Values estimated by a neural network (not simulated directly).

ML-r2SCAN+D3 gives amorphous Si0.78Se0.22 (remark: a learned potential made the glass) an estimated band gap Eg excluding band-tail states of 1.68 eV.

ML-DFT-HSE06 gives amorphous germanium lanthanum oxynitride (Ge0.88La0.12O1.181N0.506) (remark: a learned potential made the glass) an estimated band gap (tail states included) of 3.65 eV.